BaSn2Sb4 (Pnma, #62) by ML-r2SCAN+rVV10 → electron effective mass 0.271 mₑ
amorphous 32.5La2O3–60.9SiO2–6.6BaO (mol%) by ML-DFT-r2SCAN (remark: a learned potential made the glass) → total dielectric constant (electronic + ionic) 14.5